Please note that all values here are machine-learned estimates of the indicated method's results, not actual calculations or measurements. Some random noise has been added.

Based on ML-r2SCAN, the interfacial segregation energy for the S_Ge substitutional defect at the interface of Ge(111) with an overlayer of Na (remark: an idealized interface) is estimated at -3.75 eV.
For Pt at an interstitial site at the Si(001) face beneath a layer of amorphous Al0.6Ti0.4O1.7 (remark: an idealized interface; a learned potential made the glass), ML-r2SCAN gives the segregation energy (final minus initial energy as the dopant leaves the semiconductor interior for the best interface site) as about -1.0 eV.
Within the ML-r2SCAN approximation, the segregation energy (final minus initial energy as the dopant leaves the semiconductor interior for the best interface site) for an extra Li atom between lattice sites at the plane of contact between MoSi2 and Ge(110) (remark: an idealized interface) takes the value -1.0 eV.
If ML-r2SCAN is used for the ZrGe/SiGe(001) heterointerface hosting substitutional Sn on the Si site (remark: an idealized interface), the resulting interface segregation energy (lowest-energy interface site minus semiconductor bulk site) is -0.55 eV.
